* H<sub>13</sub>NO<sub>2</sub>S<sub>2</sub>Zn<sub>7</sub> [P2<sub>1</sub>, no. 4]: ML-r2SCAN+rVV10 energy of the next conduction band above the lowest one 0.78 eV
* Pb3ZrSn2O9 [Pmm2]: ML-DFT-r2SCAN maximum longitudinal piezoelectric coefficient d<sub>33</sub>* 28.9 pC/N
* Al<sub>2</sub>Fe<sub>5</sub>Ni<sub>6</sub>PtTm<sub>3</sub> [Pm, no. 6]: ML-DFT-r2SCAN ε<sub>2</sub> at 1.25 eV excluding the intraband (Drude) term 34.0
* Au<sub>2</sub>Ca<sub>6</sub>Cu<sub>4</sub>Li<sub>2</sub>Zr [P-3m1, no. 164]: ML-DFT-r2SCAN ε<sub>2</sub> at 5 eV excluding the intraband (Drude) term 3.92